orthorhombic Te5As6Se2S2 (Pmn2_1, No. 31) by ML-DFT-r2SCAN => electron density-of-states effective mass 0.62 m_0